Surrogate-model predictions

At the surrogate r2SCAN+rVV10 level, a tetragonal CoPt (100)/hexagonal NbAu<sub>2</sub> (10-11) stack shows an interface separation energy of 4.17 J/m².
At the surrogate r2SCAN+rVV10 level, an orthorhombic Rb<sub>2</sub>PtS<sub>2</sub> (011)/tetragonal La<sub>2</sub>O<sub>2</sub>Te (103) stack shows an interface separation energy of 0.42 J/m².
According to surrogate r2SCAN+rVV10, a hexagonal Nb<sub>2</sub>AlC (0001)/hexagonal GaN (10-10) stack (remark: this method failed a lab check: work of separation) has an interface separation energy of 3.82 J/m².
At the surrogate r2SCAN+rVV10 level, Fm-3m YSe(100) on Pm-3n Nb3Pt(100) shows an interface separation energy of 2.21 J/m².
According to surrogate r2SCAN+rVV10, Pm-3m NiAl(110) on Cmcm YSi(001) has an interface separation energy of 2.21 J/m².
According to surrogate r2SCAN+rVV10, a rock-salt TbAs (100)/orthorhombic BaPdS<sub>2</sub> (010) stack (remark: this method failed a lab check: work of separation) has an interface separation energy of 0.71 J/m².
At the surrogate r2SCAN+rVV10 level, a MAX-phase V<sub>2</sub>GaC (0001)/fcc Ag (111) stack shows an interface separation energy of 3.56 J/m².
According to surrogate r2SCAN+rVV10, an orthorhombic CaTiO<sub>3</sub> (010)/tetragonal WO<sub>3</sub> (001) stack has an interface separation energy of 0.59 J/m².
At the surrogate r2SCAN+rVV10 level, Ia-3 In2O3(110) on Aea2 Si2CN4(100) shows an interface separation energy of 1.55 J/m².
At the surrogate r2SCAN+rVV10 level, W(110) on RuO2(100) (rutile structure) (remark: this method has passed no lab check, and failed one on pairs that react) shows a work of interfacial separation per unit area of 4.39 J/m².
According to surrogate r2SCAN+rVV10, Pnma GdGaO3(100) on P21/m PbTi3O7(100) has an interface separation energy of 1.68 J/m².
At the surrogate r2SCAN+rVV10 level, P-31m BaSb2O6(10-12) on F-43m GaP(100) shows an interface separation energy of 1.97 J/m².
At the surrogate r2SCAN+rVV10 level, a hexagonal Ti (10-10)/cementite-type Cr<sub>3</sub>C (010) stack shows an interface separation energy of 5.8 J/m².
According to surrogate r2SCAN+rVV10, TaSi<sub>2</sub> (0001) with a Ca (001) overlayer (remark: this method has passed no lab check, and failed one on pairs that react) has a work of interfacial separation per unit area of 1.99 J/m².
According to surrogate r2SCAN+rVV10, Hf-terminated SrHfO<sub>3</sub> (101) with a Zr (0001) overlayer (remark: this method failed a lab check: a work of adhesion's change between two substrates) has a work of interfacial separation per unit area of 1.99 J/m².
At the surrogate r2SCAN+rVV10 level, Fm-3m Ag(110) on P63/mmc AlTi4N3(0001) shows an interface separation energy of 2.99 J/m².